Estimates for ideal, clean interfaces

| compound | method | remark | work of separation [J/m²] |
|---|---|---|---|
| Fm-3m TaC(100) on P4/nmm BiOBr(001) | ML-estimated r2SCAN+rVV10 | this method failed a lab check: work of separation | 0.57 |